Surrogate-model predictions

With ML-estimated r2SCAN+rVV10, we obtain for the hafnium nitride (100)/barium orthostannate (001) interface (remark: this method failed a lab check: work of separation) an ideal work of separation of 1.01 J m⁻².
Calculations on a lead(111)/rutile-type ruthenium dioxide (101) stack with ML-estimated r2SCAN+rVV10 (remark: this method has passed no lab check, and failed one on pairs that react) yield an ideal work of separation of 1.1 J m⁻².
Calculations on the diplatinum silicide (101)/lanthanum dihydride (111) interface with ML-estimated r2SCAN+rVV10 yield an ideal work of separation of 3.29 J m⁻².
With ML-estimated r2SCAN+rVV10, we obtain for the PtAl(110)/gold(110) interface an ideal work of separation of 2.96 J m⁻².
Calculations on the SnF₃(111)/barium carbonate (001) interface with ML-estimated r2SCAN+rVV10 yield an ideal work of separation of 0.65 J m⁻².
With ML-estimated r2SCAN+rVV10, we obtain for the gallium antimonide (110)/LiAlGe(110) interface an ideal work of separation of 1.64 J m⁻².
With ML-estimated r2SCAN+rVV10, we obtain for the Nb₂₁S₈(100)/HgCdO₂(111̄) interface (remark: this method failed a lab check: work of separation) an ideal work of separation of 3.16 J m⁻².
Calculations on Pmmn CuTe(001) on Fm-3m Th(100) with ML-estimated r2SCAN+rVV10 yield an ideal work of separation of 1.78 J m⁻².
Calculations on Fm-3m Ir(111) on Fd-3m Si(110) with ML-estimated r2SCAN+rVV10 (remark: this method failed a lab check: work of separation) yield an ideal work of separation of 4.59 J m⁻².
Calculations on the magnesium(101̄0)/chromium tetraboride (001) interface with ML-estimated r2SCAN+rVV10 yield an ideal work of separation of 2.41 J m⁻².
Calculations on the hafnium tritelluride (001)/Ba₄Ta₂O₉(101̄0) interface with ML-estimated r2SCAN+rVV10 (remark: this method failed a lab check: work of separation) yield an ideal work of separation of 0.3 J m⁻².
With ML-estimated r2SCAN+rVV10, we obtain for the platinum(100)/lithium(110) interface an ideal work of separation of 4.21 J m⁻².
With ML-estimated r2SCAN+rVV10, we obtain for the niobium diselenide (0001)/InSiTe₃(0001) interface (remark: this method failed a lab check: work of separation) an ideal work of separation of 0.33 J m⁻².
With ML-estimated r2SCAN+rVV10, we obtain for the TiIr₃(111)/lanthanum gallate (110) interface (remark: this method failed a lab check: work of separation) an ideal work of separation of 1.9 J m⁻².
With ML-estimated r2SCAN+rVV10, we obtain for Sc(0001) on TaN(11−20) (ε-TaN structure) (remark: this method has passed no lab check, and failed one on pairs that react) an ideal work of separation of 3.94 J m⁻².
Calculations on P6/mmm TiB2(0001) on P63/mmc Ti3AlC2(0001) with ML-estimated r2SCAN+rVV10 yield an ideal work of separation of 8.24 J m⁻².
With ML-estimated r2SCAN+rVV10, we obtain for the ZrNi₃(101̄0)/strontium tungstate (101) interface (remark: this method failed a lab check: work of separation) an ideal work of separation of 1.01 J m⁻².
With ML-estimated r2SCAN+rVV10, we obtain for the magnesium(101̄1)/iron diphosphide (001) interface (remark: this method failed a lab check: work of separation) an ideal work of separation of 2.27 J m⁻².
Calculations on the tantalum nitride (101̄1) [P6̄m2]/vanadium(110) interface with ML-estimated r2SCAN+rVV10 yield an ideal work of separation of 4.72 J m⁻².
Calculations on Fm-3m Th(100) on P63/mmc BaAgSb(10-10) with ML-estimated r2SCAN+rVV10 (remark: this method failed a lab check: work of separation) yield an ideal work of separation of 1.11 J m⁻².
Calculations on the MgAg(110)/zinc selenide (110) interface with ML-estimated r2SCAN+rVV10 (remark: this method failed a lab check: work of separation) yield an ideal work of separation of 0.94 J m⁻².
With ML-estimated r2SCAN+rVV10, we obtain for the sodium iodide (110)/copper aluminum diselenide (110) interface an ideal work of separation of 0.38 J m⁻².
Calculations on the AlB2-type yttrium disilicide (112̄0)/sodium bromide (110) interface with ML-estimated r2SCAN+rVV10 (remark: this method failed a lab check: work of separation) yield an ideal work of separation of 0.37 J m⁻².
Calculations on the Bi₄Se₃(0001)/Ir₃Si₄(100) interface with ML-estimated r2SCAN+rVV10 yield an ideal work of separation of 1.14 J m⁻².
With ML-estimated r2SCAN+rVV10, we obtain for the La₂BiO₂(103)/titanium digermanide (111) interface an ideal work of separation of 1.01 J m⁻².
With ML-estimated r2SCAN+rVV10, we obtain for the AuZn(111)/lutetium monosulfide (100) interface an ideal work of separation of 1.84 J m⁻².
Calculations on the barium selenide (100)/lead sulfide (100) interface with ML-estimated r2SCAN+rVV10 yield an ideal work of separation of 0.45 J m⁻².
With ML-estimated r2SCAN+rVV10, we obtain for the hafnium trisulfide (001)/iridium trifluoride (011̄2) interface an ideal work of separation of 0.6 J m⁻².
Calculations on the ruthenium(101̄0)/YIr₂(111) interface with ML-estimated r2SCAN+rVV10 yield an ideal work of separation of 4.11 J m⁻².
With ML-estimated r2SCAN+rVV10, we obtain for the TiW(100) [bcc (100)]/bismuth telluride (0001) interface (remark: this method failed a lab check: work of separation) an ideal work of separation of 2.26 J m⁻².
Calculations on Ru(0001) on BN(0001) (layered boron nitride structure) with ML-estimated r2SCAN+rVV10 (remark: this method failed its lab check) yield an ideal work of separation of 0.55 J m⁻².
Calculations on the PdCoO₂(011̄2)/CaGe₂O₅(010) interface with ML-estimated r2SCAN+rVV10 (remark: this method failed a lab check: work of separation) yield an ideal work of separation of 1.06 J m⁻².